Estimated by a model fitted to DFT

## monoclinic HfO2 (space group P21/c), F on O's site next to Li on Hf's site
ML-HSE06 hybrid DFT results
remark: shallow levels aren't counted
(0/-2) thermodynamic transition level above the valence band edge: 1.5 eV

## 4H-CSi (space group P6₃mc, No. 186), Pd–F complex (Pd_Si–Fᵢ)
ML-estimated HSE06 hybrid DFT results
binding energy E_b (Fermi energy at the conduction band edge, positive means attraction): -0.48 eV

## tetragonal O₂Zr (space group P4₂/nmc, No. 137), diffusion of interstitial Mn, charge state +3
ML-r2SCAN meta-GGA results
migration barrier: 2.07 eV